Surrogate-model predictions

* P-3m1 SrMg2N2(0001) on P63mc InN(0001)B: ML-estimated r²SCAN+rVV10 work of separation 2.26 J/m²
* Fm-3m TiN(100) on P42/mnm MnO2(110): ML-estimated r²SCAN+rVV10 (remark: this method failed a lab check: work of separation) work of separation 2.64 J/m²
* ZrAl3 (001)/zinc-blende BN (100): ML-estimated r²SCAN+rVV10 (remark: this method failed a lab check: work of separation) work of separation 2.98 J/m²
* NiO (100)/KMgH3 (110): ML-estimated r²SCAN+rVV10 work of separation 0.71 J/m²
* PtS (101)/Tl2PtCl6 (100): ML-estimated r²SCAN+rVV10 work of separation 0.76 J/m²
* C2/m Nb2Se(001) on P41212 Ti5Si4(100): ML-estimated r²SCAN+rVV10 work of separation 2.13 J/m²
* Pt (100)/YCo5 (10-10): ML-estimated r²SCAN+rVV10 work of separation 4.4 J/m²
* CuAlS2 (110)/RbNdS2 (10-14): ML-estimated r²SCAN+rVV10 work of separation 0.58 J/m²
* Ir4Si5 (001)/AgI (111)B: ML-estimated r²SCAN+rVV10 (remark: this method failed a lab check: work of separation) work of separation 1.08 J/m²
* CoSn2 (110)/PrAlO3 (0001): ML-estimated r²SCAN+rVV10 (remark: this method failed a lab check: work of separation) work of separation 0.92 J/m²
* Cu6Sn5 (001)/MgS (100): ML-estimated r²SCAN+rVV10 (remark: this method failed a lab check: work of separation) work of separation 0.64 J/m²
* Al (111)/TiSi2 (111) (Fddd): ML-estimated r²SCAN+rVV10 work of separation 1.7 J/m²